# Approximate values from a learned model for known or invented materials (not calculations)

SrGe/6H-SiC(000-1) by ML-DFT (r2SCAN) -> interfacial energy per unit area (γ_int) 1.81 J/m2
ZrN/c-BN(110) by ML-DFT (r2SCAN) -> interfacial energy per unit area (γ_int) 3.66 J/m2
Hf3Si2 on ZnO(000-1) by ML-DFT (r2SCAN) -> interfacial energy per unit area (γ_int) -3.36 J/m2
Mo8P5/ZnS(001) by ML-DFT (r2SCAN) -> interfacial energy per unit area (γ_int) 1.23 J/m2
ZrVSi/Si(001), with Er segregation by ML-DFT (r2SCAN) -> interfacial energy per unit area (γ_int) 0.40 J/m2
RhO2/ZnO(0001) by ML-DFT (r2SCAN) -> interfacial energy per unit area (γ_int) 1.37 J/m2
V3Pt/AlGaAs2(110) by ML-DFT (r2SCAN) -> interfacial energy per unit area (γ_int) 1.07 J/m2
La2Sb/6H-SiC(000-1) by ML-DFT (r2SCAN) -> interfacial energy per unit area (γ_int) 1.53 J/m2
Fe3Ge/GaP(001) by ML-DFT (r2SCAN) -> interfacial energy per unit area (γ_int) 1.89 J/m2
W2B/Si(001), with N segregation by ML-DFT (r2SCAN) -> interfacial energy per unit area (γ_int) 1.42 J/m2
V3Ir/F-terminated diamond(001) by ML-DFT (r2SCAN) -> interfacial energy per unit area (γ_int) -0.92 J/m2
LaS/3C-SiC(001) by ML-DFT (r2SCAN) -> interfacial energy per unit area (γ_int) 1.95 J/m2
VPt3/Ga2AsP(001) by ML-DFT (r2SCAN) -> interfacial energy per unit area (γ_int) 0.50 J/m2
HfGe2/GaN(000-1) by ML-DFT (r2SCAN) -> interfacial energy per unit area (γ_int) 0.49 J/m2
MnAs on Si(110) by ML-DFT (r2SCAN) -> interfacial energy per unit area (γ_int) 2.07 J/m2
Ti3Ga on CdSe(0001) by ML-DFT (r2SCAN) -> interfacial energy per unit area (γ_int) -0.34 J/m2
NbB on CdTe(001) by ML-DFT (r2SCAN) -> interfacial energy per unit area (γ_int) 1.66 J/m2
VFe/GaAs(001) by ML-DFT (r2SCAN) -> interfacial energy per unit area (γ_int) 1.67 J/m2
NbB2/SiGe(110) by ML-DFT (r2SCAN) -> interfacial energy per unit area (γ_int) 1.24 J/m2
Ni4B3/AlGaAs2(110) by ML-DFT (r2SCAN) -> interfacial energy per unit area (γ_int) 1.22 J/m2
TiPt8/Si(001), with Mg segregation by ML-DFT (r2SCAN) -> interfacial energy per unit area (γ_int) -1.43 J/m2
YZn12/InAlP2(001) by ML-DFT (r2SCAN) -> interfacial energy per unit area (γ_int) 0.44 J/m2
NbRh/AlP(110) by ML-DFT (r2SCAN) -> interfacial energy per unit area (γ_int) 0.55 J/m2
Co2Si/4H-SiC(0001) by ML-DFT (r2SCAN) -> interfacial energy per unit area (γ_int) 1.95 J/m2